Estimates, from a fitted model

As for Rb$_{3}$GaAs$_{2}$ (#14), its ML-estimated bandgap is 0.93 eV.
entry: La2BS | ML-estimated linear thermal expansion coefficient | 9.7 10⁻⁶ K⁻¹
So the ML-estimated forbidden gap of La2S0.7Te0.3O6 is 4.92 eV.
Lab notebook, p. 12: Cs$_{2}$SnCl$_{5.8}$Br$_{0.2}$ (#225), ML-estimated band-gap energy = 4.28 eV